Q: What does ML-DFT-r2SCAN give for LaTiNb3SiGe3C2 (P3m1)?
A: The estimated band gap is 0.00 eV.